Approximate values from a learned model for possibly hypothetical materials (not simulated directly)

ML-r2SCAN predicts that NbPd3 on InP(110) has a specific interface energy γ_i of 0.36 J/m².